Machine-learning estimates, not calculations

## MgB$_2$ (10$\bar{1}$1) grown on Ti$_5$Al$_2$C$_3$ (0001)
ML-r2SCAN+rVV10 results
interfacial work of separation: 3.85 J/m^2

## Ti$_5$Al$_2$C$_3$ (0001) grown on RbHoS$_2$ (0001)
ML-r2SCAN+rVV10 results
remark: this method failed a lab check: work of separation
interfacial work of separation: 0.34 J/m^2